Machine-learning estimates, not calculations

wurtzite GaN (P63mc), F on N's site next to interstitial Ni
functional: ML-predicted HSE
association energy for neutral pair from neutral constituents (positive = bound): 0.75 eV